Output of a DFT surrogate for real and hypothetical materials (not simulated directly):

ML-DFT-PBEsol run on hexagonal MgTi2MnN2 in P63/mmc finished: resistivity at 300 K = 63 μΩ cm
ML-DFT-PBEsol run on orthorhombic Lu6Zr2Nb3Al6C7 in Pmmn finished: resistivity at 300 K = 46 μΩ cm
ML-DFT-r2SCAN run on rhombohedral Er4Be2VGa2Rh6 in R-3m finished: resistivity at 300 K = 52 μΩ cm
ML-DFT-r2SCAN run on tetragonal Hf5CuAu3 in I4mm finished: resistivity at 300 K = 30 μΩ cm
ML-DFT-PBEsol run on hexagonal Sr2PtZn in P63/mmc finished: resistivity at 300 K = 19 μΩ cm
ML-PBEsol + spin-orbit coupling run on triclinic Ag4AuGa in P-1 finished: resistivity at 300 K = 9 μΩ cm
ML-DFT-PBEsol run on Sc12Ti4Al3FeRu12 in Cmm2 finished: resistivity at 300 K = 39 μΩ cm
ML-PBEsol + spin-orbit coupling run on cubic LaAu2In in Fm-3m finished: resistivity at 300 K = 43 μΩ cm
ML-DFT-r2SCAN run on orthorhombic LaU2O4 in Cmcm finished: resistivity at 300 K = 73 μΩ cm
ML-DFT-r2SCAN run on tetragonal ScNiB4 in I4/mmm finished: resistivity at 300 K = 35 μΩ cm
ML-DFT-PBEsol run on cubic Ti2CrPd in Fm-3m finished: resistivity at 300 K = 18 μΩ cm
ML-DFT-PBEsol run on hexagonal VBe2C2 in P63/mmc finished: resistivity at 300 K = 28 μΩ cm
ML-PBEsol + spin-orbit coupling run on tetragonal Cd7SiNi14Ge8Au2 in I4/mmm finished: resistivity at 300 K = 20 μΩ cm
ML-DFT-PBEsol run on tetragonal Ba10Y3AsAuO10 in I-4m2 finished: resistivity at 300 K = 82 μΩ cm
ML-DFT-r2SCAN run on TcBO4 in I41/amd finished: resistivity at 300 K = 35 μΩ cm
ML-DFT-r2SCAN run on Zr4NbTeC3 in P63/mmc finished: resistivity at 300 K = 42 μΩ cm